Estimated by a model fitted to DFT

According to ML-estimated HSE06, the interstitial Si atom [0] in fluorite CaF2 has a migration energy of 0.87 eV.

According to ML-estimated HSE06, Re occupying one Ge site paired with the Ba-on-Ge substitution at nearest-neighbour distance in SiGe, ordered as zinc blende (the real alloy is random) (remark: shallow levels aren't counted) has a transition level above valence band (0/-1) of 0.86 eV.

According to ML-estimated HSE06, a Fe_i interstitial beside S at an O site in alpha-Al2O3 [R-3c] (remark: shallow levels aren't counted) has a transition level below conduction band (+2/+1) of 4.72 eV.

At the surrogate HSE06 level, one K atom in place of a host Si atom directly beside B on the Si sublattice in α-quartz SiO2 shows a binding energy (positive if they attract) (between neutral defects) of 2.71 eV.